# A fitted model's guesses for materials that may not exist (not simulated directly)

SiO2(100) [P41212]/MgCO3(10-14) stack
functional: ML-r2SCAN+rVV10 with HSE06 band edges
band offset VBM(SiO2) − VBM(MgCO3): -0.06 eV